Q: What does ML-r2SCAN+rVV10 give for InGeAsO6 in P312?
A: The hole density-of-states effective mass is 13 m0.

Task: estimate the ML-DFT (r2SCAN) result for Mn(HF2)2 in Fddd.
Answer: hole density-of-states effective mass 11 m0

Task: estimate the ML-r2SCAN+rVV10 result for CaAg2TiSe3S in Cmm2.
Answer: hole density-of-states effective mass 0.8 m0

Q: What does ML-DFT (r2SCAN) give for Pb7Mn2Si6O21 in R-3?
A: The hole density-of-states effective mass is 13 m0.

Q: What does ML-r2SCAN+rVV10 give for MnC12S4H8Se2As2 in P-1?
A: The hole density-of-states effective mass is 8 m0.

Task: estimate the ML-r2SCAN+U result for Gd2CaO4 in Cmce.
Answer: hole density-of-states effective mass 4 m0

Q: What does ML-r2SCAN+rVV10 give for C6H5RhO6P2 in P2_1/c?
A: The hole density-of-states effective mass is 8 m0.

Task: estimate the ML-r2SCAN+rVV10 result for AgInSiSe4 in I-4.
Answer: hole density-of-states effective mass 3.4 m0

Task: estimate the ML-r2SCAN+U+rVV10 result for Mn3VCl8 in R-3m.
Answer: hole density-of-states effective mass 13 m0

Task: estimate the ML-DFT (r2SCAN) result for Ca9HfTi8N18 in Cmcm.
Answer: hole density-of-states effective mass 1.1 m0

Task: estimate the ML-r2SCAN+U result for Cu3CrBr6 in Cmmm.
Answer: hole density-of-states effective mass 4 m0

Q: What does ML-r2SCAN+U give for CeTiF6 in Immm?
A: The hole density-of-states effective mass is 16 m0.

Q: What does ML-r2SCAN+rVV10 give for TlPaF6 in R-3?
A: The hole density-of-states effective mass is 4 m0.

Task: estimate the ML-DFT (r2SCAN) result for KRb4Ag4H9 in P2_1/c.
Answer: hole density-of-states effective mass 3.4 m0

Task: estimate the ML-DFT (r2SCAN) result for Sr9Ca3Ga4As12 in P4mm.
Answer: hole density-of-states effective mass 1.2 m0

Task: estimate the ML-r2SCAN+rVV10 result for Ag3Cl2Br in Immm.
Answer: hole density-of-states effective mass 2.5 m0

Task: estimate the ML-r2SCAN+rVV10 result for C21H17ClFNb3O2 in P1.
Answer: hole density-of-states effective mass 12 m0

Task: estimate the ML-r2SCAN+U+rVV10 result for V3TeI4Br3 in P1.
Answer: hole density-of-states effective mass 3.4 m0

Task: estimate the ML-r2SCAN+U result for NiMoO4·H2O in C2/c.
Answer: hole density-of-states effective mass 4 m0

Task: estimate the ML-r2SCAN+rVV10 result for Hg9Pb3Se4S8 in C2/c.
Answer: hole density-of-states effective mass 3.1 m0

Task: estimate the ML-r2SCAN+rVV10 result for Cs3Na2Mg4Cu6I15 in Cmcm.
Answer: hole density-of-states effective mass 4 m0

Q: What does ML-r2SCAN+U give for GeNbOBr5 in Cm?
A: The hole density-of-states effective mass is 3.4 m0.

Task: estimate the ML-r2SCAN+rVV10 result for C10H9ClN2O in P-1.
Answer: hole density-of-states effective mass 8 m0

Q: What does ML-r2SCAN+U give for VMoO3 in P-1?
A: The hole density-of-states effective mass is 8 m0.

Task: estimate the ML-r2SCAN+rVV10 result for Zn4GeTe5 in P3m1.
Answer: hole density-of-states effective mass 1.7 m0

Task: estimate the ML-DFT (r2SCAN) result for Ca4Mg2Si3O12 in P-1.
Answer: hole density-of-states effective mass 8 m0

Task: estimate the ML-r2SCAN+U result for Na5Ca3Sb2O10 in R3.
Answer: hole density-of-states effective mass 13 m0

Task: estimate the ML-r2SCAN+rVV10 result for AgAuF4 (silver tetrafluoroaurate) in Cmc2_1.
Answer: hole density-of-states effective mass 8 m0

Task: estimate the ML-r2SCAN+rVV10 result for Mg28Mn7Nb2SiO42 in Cmc2_1.
Answer: hole density-of-states effective mass 9 m0

Q: What does ML-DFT (r2SCAN) give for CaLiIrBr6 in P-31c?
A: The hole density-of-states effective mass is 8 m0.

Q: What does ML-DFT (r2SCAN) give for KSm3Gd12GeTe21S7 in R3m?
A: The hole density-of-states effective mass is 1.5 m0.

Q: What does ML-r2SCAN+rVV10 give for C8H4N8Tl2 in C2/c?
A: The hole density-of-states effective mass is 8 m0.